Rough figures, taken from calculations and perturbed at random

formula & space group & case & theory & remark & result \\
\hline
Al2O3 & C2/m & N migration by the interstitial mechanism, θ-phase, charge -1 & approximate HSE06 & - & migration enthalpy (along [0 1 0]) 1 eV \\
polar orthorhombic HfO2 & Pca21 & nearest-neighbour pair of a single Zr atom replacing Hf and one C atom in place of a host O atom & approximate HSE06 & - & location of ε(+3/+1) above the valence band edge 2.84 eV \\
β-Si3N4 & P63/m & O atom occupying a N site paired with Si at a N site & approximate HSE06 & - & binding energy at E_F = mid-gap 0.02 eV \\
low quartz (SiO2) & - & first-neighbour pair formed by the Hf_Si substitutional defect and an empty O lattice site & approximate HSE06 & - & binding energy of the complex formed via Hf_Si(0) + v_O(-1) → Hf_Si–v_O(-1) 0.74 eV \\
monoclinic ZrO2 & - & V_O vacancy beside Ge on the Zr site & approximate HSE06 & - & complex binding energy for total charge -1 1.69 eV \\
zinc-blende ZnTe & - & complex of Al on the Zn site and a N atom occupying a Te site & approximate HSE06 & - & equilibrium binding energy at the conduction band's bottom 0.92 eV \\
wurtzite ZnO & - & F_O-V_Zn pair & approximate HSE06 & - & binding energy when E_F lies at mid-gap 1.38 eV \\
BN & - & +3 state of La interstitial, hexagonal & approximate HSE06 & - & migration enthalpy (within the (0 0 1) plane) 0.48 eV \\
β-Ga2O3 & - & Si occupying one Ga site with Li at a site normally held by Ga as its nearest neighbour & approximate HSE06 & - & energy released by the reaction Li_Ga(-1) + Si_Ga(+1) → Li_Ga–Si_Ga(0) 1.24 eV \\
rutile GeO2 & - & vacancy of Ge next to a vacancy of O & approximate HSE06 & v_Ge–v_O can rearrange into a lower defect; v_Ge(-4) may not be converged; v_Ge can rearrange into a lower defect & binding energy of the pair in charge state -2 4.78 eV \\
4H-SiC & - & O on C's site next to Ti on Si's site & approximate HSE06 & - & thermodynamic +2/+1 level above the valence band 1.94 eV \\
wurtzite GaN & - & C_Ga-Zn_Ga pair & approximate HSE06 & - & stabilization energy of the pair in C_Ga(+1) + Zn_Ga(0) → C_Ga–Zn_Ga(+1) 1.06 eV \\
HfZrO4 & Pc & substitutional Mg on the Hf site in the first coordination shell of W occupying one Hf site, an ordered alloy & approximate HSE06 & - & transition level above valence band (-2/-3) 5.32 eV \\
crystalline InGaZnO4, with Ga and Zn ordered in rows & - & Si on Ga's site next to interstitial O & approximate HSE06 & - & defect-pair binding energy for Si_Ga(+1) + O_i(+1) → Si_Ga–O_i(+2) -0.33 eV \\
wurtzite AlN & - & complex of Ge at an Al site and Mg replacing an Al atom & approximate HSE06 & - & 0/-2 level below the conduction band minimum 0.07 eV \\
Ge & - & mobile interstitial Li, q = +1, diamond-cubic & approximate r2SCAN & - & diffusion barrier (in all three dimensions) 0.67 eV \\